Estimates from a network trained on simulations for materials that may not exist (not simulated directly)

Crystal, Space group, Method, C33 [GPa]
InMn2Te5Ti, P1, ML-r2SCAN+rVV10, 47
La5Si, C2/m, ML-DFT (r2SCAN), 51
Co2In2Zr, P-3m1, ML-DFT (r2SCAN), 174
Ba2S4SeTeTi2, P4mm, ML-r2SCAN+rVV10, 50
Au6Co2Cu8PdZr, P4/mmm, ML-DFT (r2SCAN), 187
Ca2N2Zr, R-3m, ML-r2SCAN+rVV10, 142
Ca3N3Y, P6_3/m, ML-DFT (r2SCAN), 161
Sc8Ti5Mo2Rh5, C2, ML-DFT (r2SCAN), 182
MoTaTi3, C2/m, ML-DFT (r2SCAN), 223
H26N2O8P16Sc2, P1, ML-r2SCAN+rVV10, 25
ZnZr2N3, Pnma, ML-DFT (r2SCAN), 396
C2H8N5O3P, P2_1/c, ML-r2SCAN+rVV10, 38